Machine-learned estimates follow: all values approximate what the named method would give, and none is a calculation or measurement. Some random noise has been added.

The entry for P at a site normally held by C in the first coordination shell of a single Zr interstitial in 4H-SiC (remark: all defects neutral) records the estimated HSE06 defect-pair binding energy as about 1.1 eV.
System: bulk 2H-WS2 with a vacancy left by a missing S atom sitting right next to a single Au interstitial; functional: estimated HSE06; pair binding strength (energy by which the neutral pair lies below its separate neutral constituents): 2.6 eV.
Method: estimated HSE06; property: binding energy (separated minus paired, all defects neutral); structure: the C_Ga substitutional defect and interstitial O on neighbouring sites in β-Ga2O3; value: about 2.4 eV.
Result for a substitutional Sc atom adjacent to the C_i defect in diamond, estimated HSE06 level, pair binding energy (neutral charge states, negative if unbound): about 2.7 eV.
The short answer is that the estimated HSE06 pairwise binding energy for the Fe interstitial next to an extra Pd atom between lattice sites in bulk hexagonal BN (remark: all defects neutral) is 1.5 eV.
Estimated HSE06 | a single Ta interstitial and B at a site normally held by Ga in adjacent positions in the GaAs lattice | association energy (energy released on pairing, with all species neutral) | about 0.8 eV
Turning to the first-neighbour pair formed by Nb at a site normally held by W and a single Bi atom replacing Se in monolayer WSe2, the estimated HSE06 neutral-state binding energy amounts to 0.43 eV.
